# Properties predicted by machine learning for possibly hypothetical materials (not calculations)

| compound | functional | remark | electron Schottky barrier [eV] |
|---|---|---|---|
| P63/mmc Ti3SiC2(0001) on Pnma LaYO3(100) | ML-r2SCAN+rVV10 with HSE06 band edges | this method failed a lab check | 1.54 |
| cubic iridium(100)/cubic cadmium selenide (110) stack | ML-r2SCAN+rVV10 with HSE06 band edges | this method failed a lab check | -0.30 |
| Fm-3m LaMg3(100) on P4/mmm K2PdCl4(100) | ML-r2SCAN+rVV10 with HSE06 band edges | this method failed a lab check | 0.50 |
| hexagonal chromium aluminum carbide (0001)/rhombohedral BiAlO3(11-20) stack | ML-r2SCAN+rVV10 with HSE06 band edges | this method failed a lab check | 0.96 |
| rutile-type iridium oxide (110)/cubic Ca3SnO(110) stack | ML-r2SCAN+rVV10 with HSE06 band edges | this method failed a lab check | 0.72 |
| tetragonal tantalum dioxide (100)/orthorhombic disilicon dinitride oxide (010) stack, coincidence cell 3 | ML-r2SCAN+rVV10 with HSE06 band edges | this method failed a lab check | 3.89 |
| tetragonal diplatinum silicide (112)/tetragonal boron phosphate (100) stack | ML-r2SCAN+rVV10 with HSE06 band edges | this method failed a lab check | 3.00 |
| hexagonal vanadium phosphide (10-10)/hexagonal molybdenum diselenide (0001) stack | ML-r2SCAN+rVV10 with HSE06 band edges | this method failed a lab check | 0.80 |
| tetragonal CoGa3(111)/trigonal Ag2BaS2(0001) stack | ML-r2SCAN+rVV10 with HSE06 band edges | this method failed a lab check | 0.54 |
| face-centered cubic palladium(111)/monoclinic Bi2Se3O10(100) stack | ML-r2SCAN+rVV10 with HSE06 band edges | this method failed a lab check | 1.57 |
| P63/mmc CrSb(0001) on P63mc AlN(11-20) | ML-r2SCAN+rVV10 with HSE06 band edges | this method failed a lab check | 2.63 |
| cubic yttrium dodecaboride (111)/rock-salt lead polonide (111) stack | ML-r2SCAN+rVV10 with HSE06 band edges | this method failed a lab check | 0.00 |
| rutile-type iridium oxide (110)/cubic calcium selenide (100) stack, coincidence cell 2 | ML-r2SCAN+rVV10 with HSE06 band edges | this method failed a lab check | 2.00 |
| I41/amd Sn(110) on R3m KBrO3(11-20) | ML-r2SCAN+rVV10 with HSE06 band edges | this method failed a lab check | 1.43 |
| tetragonal dizirconium silicide (101)/cubic calcium oxide (100) stack | ML-r2SCAN+rVV10 with HSE06 band edges | this method failed a lab check | 1.26 |
| ζ-Fe2N-type ditungsten carbide (010)/rhombohedral yttrium oxyfluoride (0001) stack | ML-r2SCAN+rVV10 with HSE06 band edges | this method failed a lab check | 2.39 |